Output of a DFT surrogate for real and hypothetical materials

Q: What does ML-r2SCAN give for the Pd6AgAl(221) surface (space group P4/mmm)?
A: The E_surf is 1.47 J m⁻².

Task: estimate the ML-RPBE result for the (001) surface of SrAl3 (space group Cmcm).
Answer: E_ads of OH (RPBE) -1.51 eV

Task: estimate the ML-r2SCAN result for AlN(0001) covered by HfAl3.
Answer: interfacial energy γ 1.94 J m⁻²

Task: estimate the ML-r²SCAN+rVV10 result for amorphous Al0.51Si0.44B0.05O0.82N0.6 (remark: a learned potential made the glass).
Answer: energy of formation ΔEf -2.21 eV/atom